| compound | method | remark | work of separation [J/m²] |
|---|---|---|---|
| 2L-SnTe₂ | ML-r2SCAN+rVV10 | this method failed a lab check | 0.323 |